{"formula": "K2 O3 Sn1 Zn1", "sg": "P213, No. 198", "case": "potassium vacancy", "xc": "ML-DFT-HSE06", "remark": "further charges may be stable", "trap level Et − Ev (+1/0) [eV]": 0.17}
{"formula": "Bi1 In1 O8 Ta2", "sg": "P2/c, No. 13", "xc": "ML-GW (G0W0@r²SCAN)", "estimated energy band gap [eV]": 4.74}
{"formula": "As1 Ce3 I3", "sg": "I4132, No. 214", "xc": "ML-r²SCAN+rVV10", "modulus of elasticity in shear [GPa]": 18.9}
{"formula": "TaCr2 contact on AlGaN2(000-1)", "xc": "ML-r²SCAN with HSE06 band edges", "remark": "this method failed a lab check", "n-SBH [eV]": 1.55}
{"formula": "P", "sg": "R-3m", "case": "dilute Cu solute", "xc": "ML-r²SCAN+rVV10", "solution energy relative to the elemental solute [eV]": 0.88}
{"formula": "C2 S6 Sn1 Ti1", "sg": "Ama2, No. 40", "case": "(010)-oriented surface, from the bulk band edges", "xc": "ML-DFT-HSE06", "VBM depth below vacuum [eV]": 6.04}
{"formula": "Hf1 O8 W2", "sg": "Pnma, No. 62", "xc": "ML-DFT-HSE06", "estimated energy band gap [eV]": 5.16}
{"formula": "Al1 Ba1 F7 Mn1", "sg": "C2/c, No. 15", "xc": "ML-HSE06, on the structure from r²SCAN+U", "high-frequency relative permittivity": 2.24}
{"formula": "two-layer InITe slab", "xc": "ML-r²SCAN+rVV10", "remark": "this method failed a lab check", "work of separation [J m-2]": 0.199}
{"formula": "La2 Li2 O5", "sg": "C2/m, No. 12", "case": "pair of Li_La and La_Li antisite defects, charge: 0", "xc": "ML-DFT-r2SCAN", "formation energy of a close antisite pair [eV]": 1.78}
{"formula": "Ge3 Si1 Sn2", "sg": "F-43m, No. 216", "xc": "ML-DFT-PBEsol", "E_form [eV per atom]": 0.09}
{"formula": "O6 Ra1 Ta3", "sg": "P6322, No. 182", "case": "(0001)-oriented surface", "xc": "ML-DFT-r2SCAN", "E_surf [J m-2]": 0.76}
{"formula": "β-Al1.5In0.25Ga0.25O3/β-In2O3 heterojunction, strained to β-Al0.5Ga1.5O3 (010)", "xc": "an ML model of a dielectric-dependent hybrid + spin-orbit coupling", "remark": "this method failed a lab check", "ΔEc (β-In2O3 relative to β-Al1.5In0.25Ga0.25O3) [eV]": -2.45}
{"formula": "Be26 P16 Si3", "sg": "C222, No. 21", "xc": "ML-r²SCAN+rVV10", "remark": "without LO-TO splitting", "ω_max(Γ) [cm⁻¹]": 697}
{"formula": "Pt(111) in contact with OsB2(210) (ruthenium diboride type)", "xc": "ML-r²SCAN+rVV10", "remark": "this method failed a lab check", "work of separation [J m-2]": 3.74}
{"formula": "Cr1 Cu2 O4 Sc1", "sg": "P-3m1, No. 164", "xc": "ML-r²SCAN+U", "hole effective mass mh* [m0]": 3.7}